Neural-network predictions for possibly hypothetical materials (not simulated directly)

ML-r²SCAN predicts that the MgMn2Ga (001) surface [I4/mmm] has a WF of 3.67 eV.